Estimates for ideal, clean interfaces

marcasite-type CuSe2(010) grown on cubic MgPd(100) was studied in ML-r2SCAN+rVV10, where its work of separation equals 2.15 J/m². Within ML-r2SCAN+rVV10, monoclinic Ni3Sn4(20-1) grown on hexagonal Pt2B(0001) is found to have a work of separation of 3.01 J/m². P4/mbm Ta3B2(111) on R3m MoS2(0001) was studied in ML-r2SCAN+rVV10 (remark: this method failed a lab check: work of separation), where its work of separation equals 1.36 J/m². Within ML-r2SCAN+rVV10, rhombohedral CuRhO2(10-14) grown on tetragonal Pr2O2Te(101) is found to have a work of separation of 1.53 J/m². Cmce Ga(111) on Pnnm InS(010) was studied in ML-r2SCAN+rVV10 (remark: this method failed a lab check: work of separation), where its work of separation equals 1.13 J/m². cubic MgTe2(100) grown on cubic RbBr(110) was studied in ML-r2SCAN+rVV10, where its work of separation equals 0.23 J/m². Within ML-r2SCAN+rVV10, L10 MnPt(110) grown on CrB-type TaB(111) is found to have a work of separation of 3.98 J/m². Sc-terminated ScB2(0001) with a Cu3Au(111) overlayer was studied in ML-r2SCAN+rVV10 (remark: this method has passed no lab check, and failed one on pairs that react), where its work of separation equals 3.43 J/m². Within ML-r2SCAN+rVV10, bcc Cs(100) grown on 413 MAX phase AlTi4N3(0001) is found to have a work of separation of 1.01 J/m². Within ML-r2SCAN+rVV10, orthorhombic Ni3B(001) grown on triclinic HfZrO4(101) [baddeleyite (-101)] (remark: this method failed a lab check: work of separation) is found to have a work of separation of 2.3 J/m². I4/mmm RbAgO(110) on R-3m Bi2Te3(0001) was studied in ML-r2SCAN+rVV10, where its work of separation equals 0.33 J/m². Within ML-r2SCAN+rVV10, Pm-3n Nb3Sn(110) on R-3m CaCN2(01-12) (remark: this method failed a lab check: work of separation) is found to have a work of separation of 1.24 J/m². tetragonal Hf3Te2(001) grown on orthorhombic ZrPtGe(100) was studied in ML-r2SCAN+rVV10, where its work of separation equals 1.6 J/m². rhombohedral Ti8C5(01-12) grown on L12 VRh3(100) was studied in ML-r2SCAN+rVV10, where its work of separation equals 4.26 J/m². α-Mg3Sb2(0001) grown on cubic BaO(100) was studied in ML-r2SCAN+rVV10, where its work of separation equals 1.13 J/m². Within ML-r2SCAN+rVV10, NaCl-type LuN(100) grown on monazite-type LaVO4(010) is found to have a work of separation of 1.14 J/m². hexagonal Zr(10-10) grown on CsCl-type HoHg(100) was studied in ML-r2SCAN+rVV10, where its work of separation equals 2.84 J/m². hexagonal CdSe(11-20) grown on tetragonal Ba2OTe(001) was studied in ML-r2SCAN+rVV10, where its work of separation equals 0.52 J/m². tetragonal Nb4O5(201) grown on cubic K2PdCl6(111) was studied in ML-r2SCAN+rVV10 (remark: this method failed a lab check: work of separation), where its work of separation equals 1.65 J/m². CsCl-type TmTl(110) grown on hexagonal K3P(10-10) was studied in ML-r2SCAN+rVV10 (remark: this method failed a lab check: work of separation), where its work of separation equals 0.7 J/m². Fd-3m ZrW2(100) on Pm-3m ErMg(100) was studied in ML-r2SCAN+rVV10, where its work of separation equals 3.86 J/m². P63/mmc Hf(10-11) on Pm-3n V3Sb(100) was studied in ML-r2SCAN+rVV10, where its work of separation equals 3.77 J/m². Within ML-r2SCAN+rVV10, cubic LaMg2(110) grown on hexagonal Tb(0001) is found to have a work of separation of 2.09 J/m². cubic SrTl(100) grown on tetragonal AlInP2(001) [zincblende (100)] was studied in ML-r2SCAN+rVV10 (remark: this method failed a lab check: work of separation), where its work of separation equals 1.69 J/m². Within ML-r2SCAN+rVV10, F-43m SiGe(110) on R-3c Ga2O3(01-12) is found to have a work of separation of 1.72 J/m². cubic ThN(111) grown on trigonal Ta2C(10-10) was studied in ML-r2SCAN+rVV10, where its work of separation equals 4.47 J/m². mullite-type Bi2Al4O9(100) grown on cubic GaAs(100) was studied in ML-r2SCAN+rVV10, where its work of separation equals 1.02 J/m². Within ML-r2SCAN+rVV10, Mo2N(001) with a Cr(110) overlayer (remark: this method has passed no lab check, and failed one on pairs that react) is found to have a work of separation of 3.97 J/m². Within ML-r2SCAN+rVV10, cubic ZrB12(111) grown on orthorhombic GdAlO3(110) (remark: this method failed a lab check: work of separation) is found to have a work of separation of 2.08 J/m². cubic Fe(110) grown on tetragonal CuAl2(110) was studied in ML-r2SCAN+rVV10, where its work of separation equals 4.01 J/m². Within ML-r2SCAN+rVV10, α-Ti3AlC2(0001) grown on monoclinic Ga4GeO8(001) (remark: this method failed a lab check: work of separation) is found to have a work of separation of 4.23 J/m². Within ML-r2SCAN+rVV10, trigonal IrGe4(0001) grown on monoclinic Pd7Se2(100) is found to have a work of separation of 2.81 J/m².